Estimates for ideal, clean interfaces

P213 CoSi(110) on Pm-3m CoGa(110) by surrogate r²SCAN+rVV10 -> work of separation 2.91 J m⁻²
P-3m1 HfTe2(0001) on P-62m SrAs(10-10) by surrogate r²SCAN+rVV10 (remark: this method failed a lab check: work of separation) -> work of separation 0.65 J m⁻²
cubic Fe₄N (110)/tetragonal CoSn₂ (110) junction by surrogate r²SCAN+rVV10 -> work of separation 3.55 J m⁻²
orthorhombic InOF (011)/cubic BeS (100) junction by surrogate r²SCAN+rVV10 -> work of separation 2.14 J m⁻²
rock-salt GdSb (100)/tetragonal TaP (103) junction by surrogate r²SCAN+rVV10 -> work of separation 1.59 J m⁻²
γ′-Cu₃Al (001)/cubic MgPd (100) junction by surrogate r²SCAN+rVV10 -> work of separation 3.14 J m⁻²
stannite Cu₂CdGeTe₄ (001)/rhombohedral RbLaO₂ (0001) junction by surrogate r²SCAN+rVV10 -> work of separation 0.31 J m⁻²
orthorhombic InPO₄ (011)/orthorhombic Sr₂Sn (100) junction by surrogate r²SCAN+rVV10 -> work of separation 1.85 J m⁻²
Cmc21 WP2(021) on Pnma NiSi(111) by surrogate r²SCAN+rVV10 -> work of separation 2.51 J m⁻²
cubic Fe (110)/trirutile MgTa₂O₆ (100) junction by surrogate r²SCAN+rVV10 (remark: this method failed a lab check: work of separation) -> work of separation 1.7 J m⁻²
cubic CoSi₂ (110)/cubic LuMg (100) junction by surrogate r²SCAN+rVV10 -> work of separation 3.68 J m⁻²
P63/mmc Co(0001) on P63/mmc MnAs(10-10) by surrogate r²SCAN+rVV10 -> work of separation 2.53 J m⁻²
Ti (0001)/PbWO₄ (101) (scheelite type) interface by surrogate r²SCAN+rVV10 (remark: this method failed a lab check: a work of adhesion's change between two substrates) -> work of separation 2.35 J m⁻²
hexagonal LaGa₂ (101̄1)/rhombohedral AgScO₂ (011̄2) junction by surrogate r²SCAN+rVV10 (remark: this method failed a lab check: work of separation) -> work of separation 1.35 J m⁻²
Rh (111)/TiSi₂ (010) (C49 structure) interface by surrogate r²SCAN+rVV10 (remark: this method has passed no lab check, and failed one on pairs that react) -> work of separation 4.88 J m⁻²
Pnnm NiSb2(110) on I-42d ZnGeP2(110) by surrogate r²SCAN+rVV10 (remark: this method failed a lab check: work of separation) -> work of separation 1.42 J m⁻²
scheelite-type HfGeO₄ (112)/cubic ZrO₂ (111) junction by surrogate r²SCAN+rVV10 -> work of separation 2.99 J m⁻²
cubic Rb₂Se (111)/tetragonal CdAs₂ (110) junction by surrogate r²SCAN+rVV10 -> work of separation 0.84 J m⁻²
orthorhombic RuB₂ (100)/cubic YIr₂ (111) junction by surrogate r²SCAN+rVV10 -> work of separation 4.01 J m⁻²
cubic RbH (110)/orthorhombic CaCl₂ (110) junction by surrogate r²SCAN+rVV10 -> work of separation 0.55 J m⁻²
tetragonal TiH₂ (112)/cubic AlSb (110) junction by surrogate r²SCAN+rVV10 (remark: this method failed a lab check: work of separation) -> work of separation 1.27 J m⁻²
CrB-type NiB (111)/L21 Co₂FeAl (100) junction by surrogate r²SCAN+rVV10 -> work of separation 4.72 J m⁻²
B2 YAg (100)/D03 LaMg₃ (100) junction by surrogate r²SCAN+rVV10 -> work of separation 2.25 J m⁻²
I4/mmm In(101) on Im-3m Ra(110) by surrogate r²SCAN+rVV10 -> work of separation 1.25 J m⁻²